# Values estimated by a neural network for materials that may not exist

## Ra5(PO4)3Cl [P63/m]
ML-r2SCAN meta-GGA results
elastic stiffness constant C33: 108 GPa

## BaCd2RuAl [P4/mmm]
ML-r2SCAN meta-GGA results
elastic stiffness constant C33: 186 GPa

## Ca6Ag4Te2Se3S9 [I-4m2, No. 119]
ML-r2SCAN meta-GGA results
elastic stiffness constant C33: 83 GPa

## SePdZnIn [R3m, No. 160]
ML-r2SCAN meta-GGA results
elastic stiffness constant C33: 94 GPa

## C20H18N2O6 [P-1, No. 2]
ML-r2SCAN+rVV10 results
elastic stiffness constant C33: 30 GPa

## Ti8Si4O3N [R-3m]
ML-r2SCAN meta-GGA results
elastic stiffness constant C33: 312 GPa

## Ti2Pt2In [Ama2, No. 40]
ML-r2SCAN meta-GGA results
elastic stiffness constant C33: 250 GPa

## Pb3Ru3O10 [I41/amd, No. 141]
ML-r2SCAN meta-GGA results
elastic stiffness constant C33: 274 GPa

## CaY9In3 [C2/m, No. 12]
ML-r2SCAN meta-GGA results
elastic stiffness constant C33: 81 GPa

## CuIr4In3 [R-3m, No. 166]
ML-r2SCAN meta-GGA results
elastic stiffness constant C33: 342 GPa

## CoAg2Ge4 [C2/m, No. 12]
ML-r2SCAN meta-GGA results
elastic stiffness constant C33: 150 GPa

## Ti3Nb3Ge2Si [P-62m, No. 189]
ML-r2SCAN meta-GGA results
elastic stiffness constant C33: 244 GPa